# Values estimated by a neural network for real and hypothetical materials (not simulated directly)

crystal  method  remark  hole barrier from the first layer into the second [eV]
Ge/Hg$_{x}$Mg$_{1-x}$S (x = 0.125) heterojunction (substrate: GaAs(001))  ML-HSE06+SOC  this method failed a lab check  2.45
GaSb/In$_{0.5}$Al$_{0.4375}$Ga$_{0.0625}$As$_{0.4375}$Sb$_{0.5625}$ heterojunction (substrate: InAs(001))  ML-HSE06+SOC  this method failed a lab check  0.40
InAs$_{1-x}$P$_{x}$ (x = 0.5625)/In$_{0.1875}$Ga$_{0.8125}$As$_{0.5625}$Sb$_{0.4375}$ heterojunction (substrate: AlAs$_{0.5}$Sb$_{0.5}$(001))  ML-HSE06+SOC  this method failed a lab check  -0.55
In0.5625Ga0.4375As/Al0.625Ga0.375As0.375Sb0.625 on GaAs(110)  ML-HSE06+SOC  this method failed a lab check  -0.32